Estimated by a model fitted to DFT

formula	space group	case	theory	remark	result
rutile (TiO2)	-	Mg at a Ti site next to an extra, interstitial Be atom	ML-predicted HSE06	shallow levels aren't counted	thermodynamic +2/0 level above the valence band 0.37 eV
bulk hexagonal BN	-	nearest-neighbor pair of Cu in place of one B atom and C substituting for N	surrogate HSE06	-	pair binding energy for a Fermi level at the valence band's top 2.81 eV
wurtzite AlN	-	yttrium-for-aluminum substitution adjacent to a vanadium interstitial defect	estimated HSE	shallow levels aren't counted	transition level above valence band (0/-1) 5.19 eV
Hf0.5Zr0.5O2 in hafnia's polar orthorhombic form, with Hf and Zr in alternate (001) planes	-	nearest-neighbor pair of Cu replacing a Zr atom and Ca on the Hf site	surrogate HSE06	-	binding energy associated with Ca_Hf(-2) + Cu_Zr(-1) → Ca_Hf–Cu_Zr(-3) 0.27 eV
ZnTe	F-43m	vacancy-mediated S diffusion, zinc-blende, on Te's site, paired with a vacancy of Te, charge 0	ML-predicted HSE06	-	energy barrier for diffusion (excluding formation) 2 eV
2H-WS2	P63/mmc	Mo_W-Re_W complex	estimated HSE06	-	binding energy with pair and constituents neutral -0.12 eV
bulk 2H-WSe2	-	Re_W substitution next to Si on the Se site	estimated HSE06	-	binding energy (positive if they attract) (between neutral defects) 1.31 eV
HfO2	P21/c	migration of interstitial Al, monoclinic, charge +1	ML-estimated r2SCAN	-	migration barrier 2.5 eV
Cu₂O	Pn3̄m	interstitial vanadium diffusion, cuprite, 2+ charge state	ML-predicted DFT-HSE06	-	migration barrier 0.78 eV
La2O3	-	C in interstitial configuration [0], hexagonal	ML-estimated r2SCAN	-	long-range migration barrier 1.6 eV
NiSi2	Fm-3m	O migration by the vacancy mechanism, fluorite-type, on Ni's site, paired with a vacancy of Ni	ML-r2SCAN	-	migration barrier 2.82 eV
GaP	F-43m	Sb on interstitial sites with charge +1, zinc-blende	ML-r2SCAN	-	migration barrier 0.9 eV
rutile SnO2	-	As_Sn-Zr_Sn pair	ML-estimated HSE06	-	complex binding energy with E_F at the conduction band's bottom 0.31 eV
bixbyite Sc2O3	-	nearest-neighbour configuration of a vacancy on the O sublattice and substitutional Sr on the Sc site	ML-HSE06	shallow levels aren't counted	ε(0/-1) referenced to the valence band edge 4.68 eV
sinoite (Si2N2O)	-	Ga on N's site next to interstitial Li	ML-predicted HSE06	shallow levels aren't counted	transition level above valence band (-1/-3) 6.45 eV
CdTe	F-43m	yttrium migration by the interstitial mechanism, zinc-blende, charge +1	ML-estimated r2SCAN	-	migration barrier 0.97 eV
α-quartz SiO2	P3221	substitutional Fe on the Si site adjacent to one Zn atom in place of a host Si atom	estimated HSE06	-	binding energy when E_F lies at mid-gap -0.99 eV
θ-Al2O3	C2/m	Sn at a site normally held by Al and the Sn-on-Al substitution side by side	ML-HSE06	-	binding energy with pair and constituents neutral 1.09 eV
α-Ge	-	N on the Ge site paired with a Cl_i interstitial	ML-predicted HSE06	-	fixed-charge binding energy for N_Ge(-1) + Cl_i(+1) → N_Ge–Cl_i(0) 1.91 eV
β-Ga2O3	-	Zn in place of one Ga atom next to interstitial Cr	ML-predicted HSE06	-	binding energy of the complex formed via Zn_Ga(0) + Cr_i(+3) → Zn_Ga–Cr_i(+3) 1.04 eV
zinc-blende InP	F-43m	Ge_In substitution paired with a vacant phosphorus site	ML-HSE06	-	energy gain upon Ge_In(+1) + v_P(-1) → Ge_In–v_P(0) 0.59 eV
3C-SiC	-	Re(i)(0)	estimated r2SCAN	-	diffusion barrier 1.77 eV
c-In2O3	-	Na in place of one In atom beside a Hf atom occupying an In site	surrogate HSE06	-	binding energy (positive if they attract) (Hf_In(+1) + Na_In(0) → Hf_In–Na_In(+1)) 0.3 eV
β-Si3N4	-	B_Si substitution paired with a Be atom occupying a Si site	ML-predicted HSE06	-	binding energy (positive if they attract) (Fermi level at the valence band's top) 1.1 eV